These calculated values have been blurred a little, so none is exact.

The short answer is that the approximate HSE06+SOC conduction band offset ΔEc (positive if lower in Hg₀.₅₆₂₅Zn₀.₃₇₅Mg₀.₀₆₂₅S₀.₆₂₅Se₀.₁₂₅Te₀.₂₅) for the Hg₀.₅₆₂₅Zn₀.₃₇₅Mg₀.₀₆₂₅S₀.₆₂₅Se₀.₁₂₅Te₀.₂₅/Mg₀.₉₃₇₅Cd₀.₀₆₂₅Se heterojunction (substrate: InP(001)) is about 1.43 eV.
Our approximate DFT-r2SCAN estimate of the formation energy of a vacancy for the indium–vacancy pair moving on the silver sublattice in metallic silver (Fm3̄m, fcc) is 0.7 eV.
In approximate r2SCAN+rVV10, the work of separation per unit area associated with ZrMo₂(100) deposited on CaI₂(0001) (remark: this method failed a lab check: work of separation) is 0.55 J/m^2.
If you need the conduction band offset ΔEc (positive if lower in SnSe₂) for a vertical arsenene/SnSe₂ heterostructure of monolayers, approximate r2SCAN+rVV10 with HSE06 band edges gives about 1.47 eV.
Here the valence band offset ΔEv (positive if lower in ZnS) for Ba₃P₄(110) deposited on cubic ZnS(100) is given by approximate r2SCAN+rVV10 with HSE06 band edges as 1.0 eV.
With the approximate PBE0 functional, the (-1/-2) level's depth below the conduction band minimum for a boron substitutional on magnesium complexed with a lithium substitutional on magnesium (B_Mg–Li_Mg) in magnesium monoxide (Fm3̄m) (remark: at or just beyond a band edge in HSE06) works out to about 0.51 eV.
Entry for tellurium substituted for germanium or silicon at the interface of Si₀.₅Ge₀.₅ grown on Si(110) (impurity sheet density 1.19×10¹⁴ cm⁻²) (remark: the alloy is an ordered stand-in): approximate DFT-HSE06 E(impurity in Si₀.₅Ge₀.₅) − E(impurity in Si) = about 0.0 eV.
For F_i at the In₀.₅Ga₀.₅P/GaAs(001) heterointerface (impurity sheet density 1.56×10¹⁴ cm⁻²), the approximate DFT-r2SCAN E(solute at interface) − E(solute in bulk GaAs) is about -0.24 eV.
Applied to Mg_Al or Mg_Ga at the Al₀.₅Ga₀.₅As/GaAs(001) interface (impurity sheet density 1.56×10¹⁴ cm⁻²), approximate DFT-r2SCAN gives the E(solute at interface) − E(solute in bulk GaAs) as about 0.00 eV.
Note that the approximate r2SCAN with HSE06 band edges φBn for HfSi₂/Si(111), with interfacial Ti (remark: this method failed its lab check) is about 0.0 eV.
For the Eb (Y_Hf⁻¹ + Va_O⁰ -> (Y_Hf–Va_O)⁻¹, positive = bound) of Y on Hf's site next to a vacancy of O in monoclinic HfO2 (P21/c), approximate DFT-r2SCAN yields about 0.13 eV.
Our approximate LDA (VASP, on a learned potential's structure) estimate of the E_seg per defect for a Σ13(510) boundary in tungsten with boron atoms occupying interstices 1 and 3 is -3.4 eV.
Entry for 1L-BiOBr on an Os(101̄0) electrode: approximate r2SCAN+rVV10 work of separation without relaxation = about 0.77 J/m^2.
